BaO<sub>3</sub> in Aea2, orthorhombic by ML-r²SCAN → average lattice thermal conductivity κ<sub>L</sub> at 300 K without isotope scattering (Boltzmann transport equation, r2SCAN) 1.87 W/(m K)